Calculated results with some random noise added

At the approximate hybrid DFT (HSE06) level, the Ca–Mg complex (Ca(Al)–Mg(Al)) in wurtzite AlN in P6₃mc shows a binding energy (positive if they attract) (Ca_Al(-1) + Mg_Al(-1) → Ca_Al–Mg_Al(-2)) of -0.67 eV.
According to approximate DFT (r2SCAN), diffusion of Ta-site Co via Ta vacancies in WC-type TaN in P6̄m2 has a migration barrier (within the (0 0 1) plane) of 2.31 eV.
At the approximate hybrid DFT (HSE06) level, Al on Sc's site next to Zr on Sc's site in cubic Sc2O3 in Ia-3 shows a binding energy (positive if they attract) (Al_Sc(0) + Zr_Sc(-1) → Al_Sc–Zr_Sc(-1)) of 0.69 eV.
At the approximate hybrid DFT (HSE06) level, Al on Ti's site next to F on O's site in rutile TiO2 in P42/mnm (remark: sensitive to the host's soft mode) shows a transition level above valence band (0/-1) of 3.11 eV.
At the approximate hybrid DFT (HSE06) level, the Na–F complex (Na(Ca)–Fᵢ) in fluorite CaF₂ (remark: the host may rearrange around F_i(+1)) shows a binding energy (positive if they attract) (Na_Ca(0) + F_i(+1) → Na_Ca–F_i(+1)) of 0.05 eV.
At the approximate hybrid DFT (HSE06) level, the Y–Y complex (Y(Hf)–Y(Hf)) in monoclinic HfO₂ in P2₁/c shows a binding energy (positive if they attract) (Y_Hf(-1) + Y_Hf(-1) → Y_Hf–Y_Hf(-2)) of -0.82 eV.
According to approximate hybrid DFT (HSE06), the Cu–vacancy complex (Cu(Zn)–V(O)) in zincite (ZnO) has a transition level above valence band (+1/-1) of 2.1 eV.
At the approximate DFT (r2SCAN) level, interstitial Al (Alᵢ) diffusion in diamond-cubic Ge in Fd3̄m (singly positive) shows a migration barrier (in all three dimensions) of 0.92 eV.
According to approximate hybrid DFT (HSE06), the H–H complex (Hᵢ–Hᵢ) in quartz-type GeO₂ has a binding energy (positive if they attract) (Fermi level at mid-gap) of -0.2 eV.
At the approximate hybrid DFT (HSE06) level, a tellurium divacancy (V(Te)–V(Te)) in zinc telluride ZnTe in F4̄3m (remark: v_Te–v_Te can rearrange into a lower defect; v_Te can rearrange into a lower defect) shows a binding energy (positive if they attract) (Fermi level at the valence band's top) of -1.26 eV.
At the approximate hybrid DFT (HSE06) level, the Mg–O complex (Mg(Si)–O(N)) in beta-Si₃N₄ shows a binding energy (positive if they attract) (Mg_Si(0) + O_N(+1) → Mg_Si–O_N(+1)) of 1.43 eV.
At the approximate hybrid DFT (HSE06) level, the La–La complex (La(Hf)–La(Hf)) in ordered Hf₀.₅Zr₀.₅O₂ in Pc (ordered arrangement of the alloy atoms) (remark: the host may rearrange around La_Hf–La_Hf(0); La_Hf–La_Hf(-2) can rearrange into a lower defect; La_Hf–La_Hf can rearrange into a lower defect) shows a transition level below conduction band (0/-2) of 4.27 eV.